Formula & Functional & Remark & Estimated optical band gap (Tauc) [eV] \\
\hline
amorphous Ge36Se31Te33 & ML-r2SCAN with HSE06's shift & a learned potential made the glass; this method failed a lab check & 0.77 \\
amorphous Sb38Se62 & ML-r2SCAN with HSE06's shift & a learned potential made the glass; this method failed a lab check & 1.37 \\